# Learned estimates of DFT results for materials that may not exist (not calculations)

We ran ML-r²SCAN, quasi-harmonic to first order on MoTiN2 (P63/mmc, hexagonal) and found that its r2SCAN-calculated average linear thermal expansivity at room temperature is 8.5 ppm/K. We ran ML-r2SCAN meta-GGA on Cu3Ca2O5 (Cmmm, orthorhombic) and found that its orientation-averaged linear expansion coefficient α(300 K) is 12.5 ppm/K. When MgBi2Se4 (Imma, orthorhombic) is calculated with ML-r2SCAN meta-GGA, the orientation-averaged linear expansion coefficient α(300 K) is 13.9 ppm/K. When Hf3ScTe4 (Pm-3m) is calculated with ML-r2SCAN meta-GGA, the orientation-averaged linear expansion coefficient α(300 K) is 15.2 ppm/K.